Output of a DFT surrogate for known or invented materials (not first-principles results):

monolayer WS2 on ZrTe2
functional: ML-r2SCAN+rVV10 with HSE06 band edges
remark: this method failed a lab check
ΦBn: 1.19 eV